These calculated values have been blurred a little, so none is exact.

Applied to the crystalline Ni3W/a-ZrO2 interface, with 7 interfacial O atoms per nm² (remark: a learned potential made the glass), approximate r2SCAN meta-GGA gives the work per unit area to separate the interface without relaxation as 3.22 J/m^2.
Next is the crystalline TiAlN2/a-HfO2 interface, with 4.5 interfacial O atoms per nm² (remark: a learned potential made the glass), where approximate r2SCAN meta-GGA puts the work per unit area to separate the interface without relaxation at about 5.09 J/m^2.
According to approximate PBE0, the E(-/0) - E_VBM for C on B's site next to a vacancy of B in BN (F-43m) equals about 2.13 eV.
As for the crystalline WN/a-HfSiO4 interface, with 4.5 interfacial O atoms per nm² (remark: a learned potential made the glass), the work per unit area to separate the interface without relaxation with approximate r2SCAN meta-GGA comes out at about 2.2 J/m^2.
Checked the approximate r2SCAN meta-GGA highest saddle-point energy for solute jumps for Ni migration by the vacancy mechanism in Ag (Fm-3m, fcc, on Ag's site, paired with a vacancy of Ag) and got about 0.7 eV.
Based on approximate HSE06 hybrid DFT, the E_seg (from bulk Si) for Sn in place of Ge or Si at the interface of Si0.5Ge0.5 on Si(110) (1.19×10¹⁴ per cm²) (remark: the alloy is an ordered stand-in) is estimated at about 0.0 eV.
Next is the (Pt_Si + C_i) complex in silicon-I (remark: Pt_Si–C_i can rearrange into a lower defect), where approximate HSE06 hybrid DFT puts the pairing energy (> 0 is attractive) for Pt_Si (q = -1) + C_i (q = 0) → (Pt_Si-C_i) (q = -1) at 1.54 eV.
The approximate r2SCAN meta-GGA value of the E_seg (from bulk Ge) for a substitutional Sn impurity (Ge or Si site) at the Ge-on-Si(001) interface (areal density 1.69 × 10¹⁴ cm⁻²) is -0.03 eV.
If you need the dopant energy in bulk In0.5Al0.5As relative to bulk In0.5Ga0.5As for S in place of As at the interface of In0.5Al0.5As on In0.5Ga0.5As(001) (1.44×10¹⁴ per cm²), approximate r2SCAN meta-GGA gives 0.14 eV.
Next is diffusion of oxygen-site sulfur via oxygen vacancies in α-quartz germanium dioxide (charge state +2), where approximate r2SCAN meta-GGA puts the migration energy (Em) parallel to [0 0 1] at about 3.67 eV.
Here the energy with respect to the main interfacial site when replacing gallium in the first atomic layer of In0.5Ga0.5P for Al in place of Ga or In at the interface of In0.5Ga0.5P on GaAs(001) (1.56×10¹⁴ per cm²) is given by approximate r2SCAN meta-GGA as about 0.05 eV.
If you need the pairing energy (> 0 is attractive) for neutral pair from neutral constituents for the (S_C + C_i) complex in cubic C (carbon) (#227) (remark: the host may rearrange around S_C–C_i(0)), approximate HSE06 hybrid DFT gives 5.7 eV.
